Surrogate-model predictions

* CuAu-I ordered InGaAs2, nearest-neighbour configuration of one Ge atom in place of a host Ga atom and an empty As lattice site, an ordered alloy: ML-HSE06 (remark: shallow levels aren't counted) +2/0 charge-state transition energy above the VBM 0.49 eV
* wurtzite GaN, nearest-neighbour configuration of Sc substituting for Ga and one W atom in place of a host Ga atom: ML-estimated HSE06 stabilization energy of the pair in Sc_Ga(0) + W_Ga(+1) → Sc_Ga–W_Ga(+1) 0.17 eV
* bixbyite In2O3 [Ia-3], one Zn atom in place of a host In atom with the Mn-on-In substitution as its nearest neighbour: surrogate HSE06 binding energy (positive if they attract) (Fermi level at the host's own trapped hole's level) -0.01 eV
* polar orthorhombic HfO2, Ta_Hf-Li_i complex: ML-estimated HSE06 binding energy evaluated at the conduction band's bottom 0.33 eV
* Ge [Fd-3m], Te migration by the vacancy mechanism, diamond-cubic, on Ge's site, paired with a vacancy of Ge, charge 0: estimated HSE06 diffusion barrier 1.31 eV
* ZnO [P63mc], N atom at an interstitial site carrying total charge 0, wurtzite: estimated HSE06 energy barrier for diffusion (excluding formation) 1.83 eV
* Al2O3, Ni_Al–V_Al pair [-2], corundum: ML-predicted r2SCAN migration barrier 2.54 eV
* β-Si3N4, complex of a Mg_Si substitution and substitutional Y on the Si sublattice: ML-predicted HSE06 binding energy associated with Mg_Si(0) + Y_Si(+1) → Mg_Si–Y_Si(+1) 1.4 eV